Surrogate-model predictions for possibly hypothetical materials.

With ML-RPBE, we obtain for the (111) surface plane of ZrPd2 in Pnma a DFT (RPBE) adsorption energy for H* of -0.41 eV. Calculations on CuScO2(11-20) [P6_3/mmc] on a MgPSe3(0001) [R-3] substrate with ML-r2SCAN+rVV10 (remark: this method failed a lab check) yield a work of separation (WoS) of 0.40 J/m². Calculations on YRh5In4 in P4/mmm with ML-r²SCAN yield a Drude plasma energy ħΩ_p of 3.74 eV. With ML-r2SCAN with HSE06 band edges, we obtain for a Li self-interstitial (Li_i) in LiGeSeS in P-1 (in the growth that favours it most) (remark: further charges may be stable) a defect formation energy E^f for a mid-gap Fermi level of 0.42 eV. Calculations on a H interstitial (H_i) in AlSbO3 in P2_12_12_1 with an ML model of the study of a defect (r2SCAN, against HSE06's band edges) (remark: further charges may be stable) yield a defect formation enthalpy at mid-gap EF under the growth conditions most favourable to the defect of 0.98 eV. Calculations on SrSn0.25Ti0.75O3/YGaO3 on KTaO3(001) with an ML model of a dielectric-dependent hybrid + SOC (remark: this method failed a lab check) yield a conduction band offset Ec(YGaO3) − Ec(SrSn0.25Ti0.75O3) of 1.77 eV. With ML-HSE, we obtain for NaTmS2 in R-3m an ε∞ of 4.62. With ML-r²SCAN, we obtain for NbMoTcS6 in P63/m a hole effective mass mp* of 1.20 m_e. With ML-r2SCAN+rVV10, we obtain for BeMnSe2 in P-4m2 a predicted energy band gap of 2.30 eV. Calculations on the (010) surface plane of CsAg2TaS4 in Ama2 (from the bulk band edges) with ML-r2SCAN+rVV10 yield an ionisation energy of 5.18 eV. Calculations on RbNi2SnSe4S in P31m with ML-r²SCAN yield an electron band mass of 0.79 m_e. Calculations on Ba3Te2F in I4/mmm with ML-r2SCAN+rVV10 yield a shear modulus of 17.2 GPa. With ML-r²SCAN, we obtain for Al4ZrCN4 in R3m a bulk modulus of 208 GPa. Calculations on amorphous Bi oxynitride with 8% N with ML-r2SCAN+rVV10 (remark: a learned potential made the glass) yield a formation energy relative to the pure elements of -1.19 eV per atom. With ML-r²SCAN, we obtain for a neutral Ni vacancy in Al6Si10Ni12Pt in Pm-3m (Ni-rich) a formation energy E_f of -0.01 eV. With ML-HSE06 + SOC, we obtain for Zn0.5625Cd0.4375Te/Zn0.25Mg0.75Se0.75Te0.25 on Zn0.625Cd0.375Se(001) (remark: this method failed a lab check) a valence band offset Ev(Zn0.5625Cd0.4375Te) − Ev(Zn0.25Mg0.75Se0.75Te0.25) of 1.25 eV. With ML-r2SCAN+U and HSE06, we obtain for Bi2MnF12 in P63mc an ε∞ of 2.80. With an ML model of a dielectric-dependent hybrid + SOC, we obtain for a KNb0.25Ta0.75O3/SrTi0.75Hf0.25O3 heterostructure on a (001) LaYO3 substrate (remark: this method failed a lab check) a valence band offset Ev(KTa0.75Nb0.25O3) − Ev(SrHf0.25Ti0.75O3) of 0.00 eV. With ML-r²SCAN, we obtain for Ba2P2O7 in P1 a static εr of 8.8. Calculations on Ni4O3(OH)2 in P-3m1 with ML-r2SCAN+U (remark: without LO-TO splitting) yield a highest-frequency Γ mode without LO–TO splitting of 3000 cm-1. With ML-r²SCAN, we obtain for paired Ga-on-Nb and Nb-on-Ga antisites in Ga3Nb4 in C2/m (charge: 0) a formation energy of a close antisite pair of 1.96 eV. Calculations on a largely disordered Fe3Ni gate on amorphous ZrO2 with ML-r²SCAN (remark: a learned potential made the glass; this method failed a lab check) yield an effective work function of 4.26 eV. Calculations on the (111) surface plane of MnPd10B3 in Fm-3m with an ML model of the study of adsorption in HSE06 (starting from r2SCAN's structures) yield an adsorption energy E_ads of F at the HSE06 level of -0.60 eV. With an ML model of the study of a defect (r2SCAN, against HSE06's band edges), we obtain for a F interstitial (F_i) in AlSiAsO6 in P4_2nm (remark: further charges may be stable) a defect formation enthalpy at mid-gap EF under the growth conditions most favourable to the defect of 6.59 eV. With ML-r²SCAN, we obtain for Ca and V on each other's sites in Ca2V2O7 in P21 (charge: 0) a formation energy of a close antisite pair of 3.73 eV. With ML-r²SCAN, we obtain for La2Zn3GaAl4 in P-4m2 a Drude plasma energy ħΩ_p of 3.73 eV. Calculations on Ge–Sb–Te–S glass (30 at.% Ge, 23 at.% Sb, 23 at.% Te and 24 at.% S) with ML-r2SCAN+rVV10 (remark: a learned potential made the glass) yield a volumetric mass density of 4.95 g/cc. With ML-r2SCAN with HSE06 band edges, we obtain for CoSi2 in contact with β-Ga2O3(-201) (remark: this method failed a lab check) an n-type Schottky barrier of -0.11 eV. With ML-r2SCAN+rVV10, we obtain for Pm-3m BaZrO3(100) on Fm-3m NiSi2(110) (remark: this method failed a lab check) a work of separation (WoS) of 1.00 J/m². Calculations on P on Se's site in Zn2TeSe in R3m with ML-r2SCAN+rVV10 with HSE06 band edges (remark: further charges may be stable) yield an acceptor ionization energy (0/-1) of 0.04 eV. With ML-r2SCAN and HSE06, we obtain for NaLa2GaO6 in P21/c a static εr of 20.0. With ML-r²SCAN, we obtain for Zr2Ta2SiBi2O14 in Pmmn an electron band mass of 0.99 m_e.